Estimates for ideal, clean interfaces

{"formula": "hexagonal AlN(112̄0) grown on orthorhombic perovskite NaMgF₃(001)", "xc": "surrogate r²SCAN+rVV10", "work of separation [J/m²]": 1.7}
{"formula": "trigonal SnS₂(0001) grown on monoclinic BiVO₄(110)", "xc": "surrogate r²SCAN+rVV10", "work of separation [J/m²]": 0.3}